Surrogate-model predictions for known or invented materials (not first-principles results):

| compound | symmetry | functional | result |
|---|---|---|---|
| O | C2 | ML-r2SCAN | optical dielectric constant calculated with r2SCAN 2.88 |
| RhErSr3O6 | R-3c, no. 167 | ML-r2SCAN | optical dielectric constant 4.41 |
| MoZrBaO6 | R3m, no. 160 | ML-r2SCAN | optical dielectric constant 4.06 |
| In2VO4(AsO4) | Pmc21 | ML-HSE06 | optical dielectric constant 3.47 |
| Fe4Mn3As6O24 | P-31c, no. 163 | ML-r2SCAN+U and HSE06 | optical dielectric constant 3.83 |
| AlCoCaO4 | Pnma, no. 62 | ML-HSE06 | optical dielectric constant 4.23 |
| Cd2Zn2TeS3 | P1 | ML-r2SCAN and r2SCAN+rVV10 | optical dielectric constant 6.10 |
| AlIn2MnO6 | P-6m2, no. 187 | ML-r2SCAN | optical dielectric constant 4.87 |
| MoY2CaO6 | P1, no. 1 | ML-r2SCAN+U and HSE06 | optical dielectric constant 4.07 |
| NbLiF6 | R-3, no. 148 | ML-r2SCAN | optical dielectric constant calculated with r2SCAN 2.20 |
| Gd4Li4Rb2S9 | C2/m, no. 12 | ML-r2SCAN | optical dielectric constant 4.71 |
| InZn2O3F | P4/nmm, no. 129 | ML-HSE06 | optical dielectric constant 3.57 |